ordered Cs0.75Li0.25F(201) slab (C2/m, #12) by ML-DFT-r2SCAN → ionization energy 5.66 eV
LiSrCaMg2AlAs4(22-1) slab (P2/m, #10) by ML-DFT-r2SCAN → ionization energy 4.01 eV
CsSc3O5(100) slab (C2/m, #12) by ML-r2SCAN+rVV10 → ionization energy 3.89 eV
Ba5ZrN4F2(100) slab (Amm2, #38) by ML-DFT-r2SCAN → ionization energy 1.70 eV
SrCd6Pd3O12(11-1) slab (P2/c, #13) by ML-DFT-r2SCAN → ionization energy 4.70 eV
cadmium silicon arsenide(110) slab (I-42d, #122) by ML-DFT-r2SCAN → ionization energy 5.41 eV
In2GaAsSe3(10-1) slab (Cm, #8) by ML-r2SCAN+rVV10 → ionization energy 5.75 eV
KCrP2O7(011) slab (P2_1/c, #14) by ML-r2SCAN+U+rVV10 → ionization energy 5.78 eV
CsMgS3 (P-1), (001) surface by ML-DFT-r2SCAN → ionization energy 3.64 eV
BaCa2(O2)3(012) slab (P-1, #2) by ML-DFT-r2SCAN → ionization energy 4.47 eV
Ra3Mg5Al10H6N16(100) slab (P-1, #2) by ML-DFT-r2SCAN → ionization energy 2.72 eV
NiO (R-3m), (0001) surface by ML-r2SCAN+rVV10 → ionization energy 5.73 eV
Cd2GeTe2Se(12-32) slab (R3m, #160) by ML-DFT-r2SCAN → ionization energy 5.26 eV
Li2CoMn3O8(100) slab (P4_332, #212) by ML-DFT-r2SCAN → ionization energy 5.06 eV
Ag2Li3Ga2S2Cl6(10-1) slab (P-1, #2) by ML-DFT-r2SCAN → ionization energy 6.09 eV
Sc3InTe4S4(001) slab (P2_1/m, #11) by ML-DFT-r2SCAN → ionization energy 5.20 eV